TaSi2(10-11) (P6422)/Ni3B(010) (Pnma) interface | ML-r²SCAN+rVV10 (remark: this method failed a lab check) | work per unit area to separate the interface into two free surfaces 4.91 J/m²
Al0.125In0.875P/Ga0.875In0.125As heterojunction (substrate: In0.625Al0.375As(001)) | ML-HSE06 with spin–orbit coupling (remark: this method failed a lab check) | electron barrier from the first layer into the second layer -0.38 eV